Estimated by a model fitted to DFT

Compound & Method & Remark & Result \\
\hline
film of BAs(110) on ZrSe$_2$(0001) & surrogate r2SCAN+rVV10 & - & ideal work of separation (W$_{sep}$) 0.31 J/m2 \\
I4/mmm RbAgO(101) on I4/mcm Ba3SiO5(110) & surrogate r2SCAN+rVV10 & - & ideal work of separation (W$_{sep}$) 1.27 J/m2 \\
film of LaZn$_5$(11$\bar{2}$1) on W$_2$C(111) & surrogate r2SCAN+rVV10 & - & ideal work of separation (W$_{sep}$) 3.4 J/m2 \\
film of AgAlSe$_2$(110) on KN$_3$(112) & surrogate r2SCAN+rVV10 & - & ideal work of separation (W$_{sep}$) 0.6 J/m2 \\
film of ScPd$_3$(100) on Ta$_2$B(101) & surrogate r2SCAN+rVV10 & - & ideal work of separation (W$_{sep}$) 4.21 J/m2 \\
film of Nb$_2$B$_3$(010) on RbDyO$_2$(10$\bar{1}$4) & surrogate r2SCAN+rVV10 & this method failed a lab check: work of separation & ideal work of separation (W$_{sep}$) 1.83 J/m2 \\
Au(001) on OsB2(110) (ruthenium diboride structure) & surrogate r2SCAN+rVV10 & this method has passed no lab check, and failed one on pairs that react & separation work 2.78 J/m2 \\
film of TiH$_2$(112) on Pd$_2$Ge(11$\bar{2}$1) & surrogate r2SCAN+rVV10 & - & ideal work of separation (W$_{sep}$) 2.26 J/m2 \\
P6/mmm VB2(10-12) on Cmcm HfGe2(010) & surrogate r2SCAN+rVV10 & - & ideal work of separation (W$_{sep}$) 3.43 J/m2 \\
Rh(111) bonded to TaN-ended Ta$_2$N(10$\bar{1}$1) & surrogate r2SCAN+rVV10 & this method has passed no lab check, and failed one on pairs that react & separation work 3.96 J/m2 \\
Pm-3m LaSn3(100) on I41/amd MoB(001) & surrogate r2SCAN+rVV10 & - & ideal work of separation (W$_{sep}$) 2.4 J/m2 \\
Pm-3m AuZn(110) on P6222 TaGe2(0001) & surrogate r2SCAN+rVV10 & - & ideal work of separation (W$_{sep}$) 2.13 J/m2 \\
film of MnPd(001) on Hf$_3$Ge$_2$(100) & surrogate r2SCAN+rVV10 & - & ideal work of separation (W$_{sep}$) 3.6 J/m2 \\
La(111) on NaF(110) (rock salt structure) & surrogate r2SCAN+rVV10 & this method failed a lab check: a work of adhesion's change between two substrates & separation work 0.79 J/m2 \\
film of Er(10$\bar{1}$1) on PdAs$_2$(100) & surrogate r2SCAN+rVV10 & - & ideal work of separation (W$_{sep}$) 3.4 J/m2 \\
film of ZrMo$_2$(110) on ZnGeN$_2$(010) & surrogate r2SCAN+rVV10 & this method failed a lab check: work of separation & ideal work of separation (W$_{sep}$) 3.41 J/m2 \\